Surrogate-model predictions

Crystal & Case & Method & Migration barrier [eV] \\
\hline
polar orthorhombic hafnium oxide & interstitial Cu (Cu$_{i}$) diffusion, 1- charge state & surrogate r2SCAN & 1.15 \\
tetragonal tin monoxide & interstitial vanadium diffusion, 2+ charge state & ML-predicted r2SCAN & 0.96 \\